Within ML-HSE06, Rb2Zr2U3Sn3O20 (P21) is found to have a predicted band gap of 3.74 eV.
Within ML-r2SCAN, InZr3N5 (C2/m) (temperature: 300) is found to have an isotopically pure average lattice thermal conductivity at 300 K (r2SCAN, BTE) of 5.8 W/(m·K).